Neural-network predictions for possibly hypothetical materials (not first-principles results).

Within ML-r²SCAN shifted to the HSE06 gap, Li2MgTiS4 (space group I-4) is found to have a n_c(589 nm) of 2.28.